Task: estimate the ML-HSE06+SOC result for AlGaAs (Al fraction 0.5)/InAlAs (In fraction 0.25), pseudomorphic on Al0.6875Ga0.3125As(110) (remark: this method failed a lab check).
Answer: barrier height for electrons going from the first layer to the second layer -0.3 eV

Task: estimate the ML-DFT-r2SCAN result for amorphous In43Ga42Zn15 oxide (remark: a learned potential made the glass).
Answer: static relative permittivity 14

Q: What does ML-DFT-r2SCAN give for As5 Er3 O12 (space group I-43m)?
A: The hole eff. mass is 8 m0.

Q: What does ML-r2SCAN with HSE06 band edges give for a beryllium dopant on a boron site in B15 Mg2 Si1 (space group Pbam) (remark: further charges may be stable)?
A: The transition level ε(+/0) measured from the VBM is 0.2 eV.

Q: What does ML-r2SCAN+rVV10 with HSE06 band edges give for 1L-GeS/iridium(111) (remark: this method failed a lab check)?
A: The n-SBH is 1.0 eV.

Task: estimate the ML-DFT-r2SCAN result for a-Al-Si-Ta-O-N (cation ratio Al:Si:Ta = 79:12:9, N/(N+O) = 0.5) (remark: a learned potential made the glass).
Answer: static relative permittivity 11

Task: estimate the ML model of a dielectric-dependent hybrid+SOC result for Ba0.5Sr0.5Ti0.5Ge0.5O3/K0.5Na0.5NbO3, pseudomorphic on PrScO3(001) (remark: this method failed a lab check).
Answer: barrier height for electrons going from the first layer to the second layer -1.3 eV

Q: What does ML-DFT-r2SCAN give for La1 N7 Si4 Sr1 (space group P6_3mc) (at 300 K)?
A: The phonon thermal conductivity of the isotopically pure crystal is 5 W m⁻¹ K⁻¹.

Task: estimate the ML-DFT-r2SCAN result for a (010) slab of C1 Li2 O3 (space group C2/c).
Answer: E_surf 0.4 J m⁻²

Q: What does ML-G0W0 with spin-orbit coupling give for Na2 O7 Te2 (space group Cc)?
A: The predicted E_gap is 3.6 eV.

Q: What does an ML model of a dielectric-dependent hybrid+SOC give for β-(Al0.625Ga0.375)2O3/β-Ga2O3, pseudomorphic on β-InGaO3(−201) (remark: this method failed a lab check)?
A: The barrier height for electrons going from the first layer to the second layer is -1.0 eV.

Task: estimate the ML-DFT-r2SCAN result for a (110) slab of Au1 Li3 (space group Fm-3m).
Answer: electron work function 3.2 eV